Calculated results with some random noise added

At the approximate HSE level, a gallium–yttrium defect pair (Ga_Al–Y_Al) in α-Al2O3 (R-3c) shows a transition level above valence band (0/-2) of 7.08 eV.